Estimated by a model fitted to DFT

{"compound": "wurtzite AlN", "system": "beryllium in place of one aluminum atom paired with chlorine at a nitrogen site", "method": "ML-estimated HSE06", "neutral complex dissociation energy [eV]": 5.47}
{"compound": "monoclinic HfO2", "space_group": "P21/c", "system": "Hf interstitial and the O monovacancy side by side", "method": "ML-HSE06", "binding energy of the neutral pair [eV]": 2.12}
{"compound": "silicon", "system": "1NN complex of interstitial C with a single P atom replacing Si", "method": "ML-predicted HSE06", "binding energy (attraction positive) for P_Si(+1) + C_i(-1) → P_Si–C_i(0) [eV]": 0.86}
{"compound": "zinc-blende BN", "system": "nearest-neighbor pair of a chlorine interstitial and substitutional beryllium on the boron sublattice", "method": "surrogate HSE06", "complex binding energy, Be_B(-1) + Cl_i(0) → Be_B–Cl_i(-1) [eV]": 0.7}
{"compound": "α-Al2O3", "system": "Li_Al-Ti_Al pair", "method": "ML-HSE06", "binding energy (positive if they attract) (Li_Al(-2) + Ti_Al(-1) → Li_Al–Ti_Al(-3)) [eV]": -0.91}
{"compound": "zinc-blende BAs", "system": "Al_B substitution paired with Ca on the B site", "method": "ML-estimated HSE06", "charge-conserving binding energy for Al_B(0) + Ca_B(-1) → Al_B–Ca_B(-1) [eV]": -0.07}
{"compound": "wurtzite GaN", "system": "Re at a Ga site next to Te on the N site", "method": "surrogate HSE06", "binding energy (positive if they attract) (between neutral defects) [eV]": 1.44}
{"compound": "baddeleyite (ZrO2)", "system": "nearest-neighbor pair of N at an O site and Fe substituting for Zr", "method": "surrogate HSE06", "defect-pair binding energy for Fe_Zr(+1) + N_O(+4) → Fe_Zr–N_O(+5) [eV]": 1.03}